ML-r2SCAN+rVV10 predicts that Rb₃Sm₃As₄S₁₆ (P1̄, no. 2) has a CBM effective mass of 1.94 m_0.
ML-r2SCAN+rVV10 with HSE06 band edges gives Zr on La's site in BaLaAgSe2S (Cmcm) (in the growth that favours it most) (remark: further charges may be stable) a formation energy (EF = Eg/2) of 0.96 eV.
ML-r2SCAN with hybrid band edges gives amorphous LaN on 4H-SiC (remark: a learned potential made the glass; this method failed a lab check) a CBM of LaN relative to 4H-SiC of -0.79 eV.
ML-r²SCAN gives the Zn_Ni + Ni_Zn antisite pair in CaZn₅Ni₆Sn (P3m1, no. 156) (charge: 0) a ΔE for site exchange of a nearby atom pair of 0.18 eV.